Estimates, from a fitted model

For each compound: ML-estimated lattice thermal conductivity [W/(m K)]; ML-estimated enthalpy of formation ΔH_f [eV/atom]
CdZr(NiAs)₂: 2.69 -0.61
magnesium germanium diphosphide: 17.0 -0.41
Mn₃Si₀.₃P₀.₇: 7.0 -0.38
RuGe₀.₁Sb₂Te₀.₉: 1.33 -0.28
Li0.1Na0.9AsSe2: 0.66 -0.61
LuAuAl: 4.81 -0.8
Al₀.₉Mg₀.₀₂₇Sn₀.₀₀₃Zn₀.₀₇: 3.43 -0.06
CuFe₀.₂₈Al₀.₇₂Te₂: 3.32 -0.36
Ba₂Sm₄Mg₉Hg₃Te₂₀: 0.63 -1.2
HoKTe₃Zn (Cmcm, #63): 1.02 -1.2
CaZn₂Bi₂: 1.91 -0.40
EuFe1.85Co0.15As2 (I4/mmm): 3.44 -0.67
Nb0.68Ti0.17CoSb: 3.79 -0.40
osmium(VI) oxide: 29.6 -1.0
RhSi₀.₉₇Ga₀.₀₃: 5.6 -0.77
CeRu4Co12: 6.9 -0.05
CrGeS₃: 6.2 -0.69
SmAgS₂: 1.04 -1.5
NaVSe₂: 2.96 -1.1
Ag₃GeP₇ (P2₁/m, #11): 1.74 -0.09
Yb₃GaCo₃: 4.29 -0.31
ZnAg₂GeTe₄: 0.85 -0.21
Pr₂GaPt₂: 2.29 -1.0
FeAs₂Te₀.₆Ti₀.₄ (Im3̄, #204): 3.12 -0.38
Nd₀.₈₅Fe₄Sb₁₁.₉La₀.₁: 1.22 -0.22
ErNiAs: 4.46 -1.1
GeAsTe₃: 0.78 -0.09
Rb(IP)₂: 0.64 -0.68
SrBi₂Sb₂: 0.82 -0.47
Ba₂BeP₂: 1.70 -1.0
GaGeSe3: 2.61 -0.54
Ba₃CdSiN₄: 1.53 -0.9